BaHgSe$_2$ in Pmc2$_1$, point defect Au$_\text{Hg}$
functional: ML-r²SCAN+rVV10 with HSE06 band edges
remark: further charges may be stable
(+/0) defect level above the top of the valence band: 0.54 eV

ZrS$_3$ in P2$_1$/m, point defect F$_\text{S}$
functional: ML-r²SCAN+rVV10 with HSE06 band edges
remark: further charges may be stable
(+/0) defect level above the top of the valence band: 1.88 eV

InTe in P63mc, O on Te's site
functional: ML-r²SCAN+rVV10 with HSE06 band edges
remark: further charges may be stable
(+/0) defect level above the top of the valence band: 0.01 eV

TiSn$_3$O$_8$ in Pmm2, point defect Sb$_\text{Sn}$
functional: ML-HSE
remark: further charges may be stable
(+/0) defect level above the top of the valence band: 3.04 eV